Gd2O2FCl in P4mm
functional: ML-r2SCAN+rVV10
effective hole mass parallel to the ab plane: 1.7 m_e

CuTi2O5 in C2/c, at 300 K
functional: ML-r2SCAN
Wigner coherence term as a percentage of total κ_L: 14

BeAl2Se4 (beryllium aluminum selenide) in I-4, tetragonal
functional: ML-r2SCAN+rVV10 and r2SCAN
maximum piezoelectric energy-harvesting figure of merit (FOM): 0.2 GPa

Ba4Mg8Al7Ge8Rh in P2221
functional: ML-r2SCAN
rms electron group velocity at E_F: 3.7 ×10⁵ m/s

Pt5S4 in P21/c, neutral S vacancy
functional: ML-r2SCAN+rVV10
change in net spin moment caused by a single vacancy: 0.00 μ_B

Ga8Bi3N3O12 in I-4, tetragonal
functional: ML-r2SCAN
E: 108 GPa

Na2ZnGeTeS3 in Cm, monoclinic
functional: ML-r2SCAN+rVV10 and r2SCAN
max. longitudinal piezo voltage constant g: 169 mV m/N

Fm-3m Na2Te(110) on R-3m NaN3(01-12)
functional: ML-r2SCAN+rVV10 with HSE06 band edges
E_c(film) - E_c(substrate): -0.9 eV

BaSr2Ca2PdS6 in P-3m1, trigonal
functional: ML-r2SCAN
ionic part of the relative permittivity: 9

MgSc2Te2S2 in C2
functional: ML-r2SCAN+rVV10 and r2SCAN
sum of IR intensities: 4456 km/mol

Ca4Lu2O7 in P4212
functional: ML-HSE06
estimated minimum direct band gap: 5.4 eV

La2CO5 in Pnma, orthorhombic
functional: ML-r2SCAN
I_IR of the strongest band: 1712 km/mol